Machine-learning estimates, not calculations

[surrogate r2SCAN+rVV10] Mo(110) on TiSi2(001) (C49 structure) (remark: this method has passed no lab check, and failed one on pairs that react): reversible work per unit area to separate the interface into two free surfaces = 4.1 J/m2
[surrogate r2SCAN+rVV10] Ag (111) [Fm-3m] on a Nb5N6 (0001) [P6_3/mcm] substrate: work per unit area to separate the interface into two free surfaces = 1.8 J/m2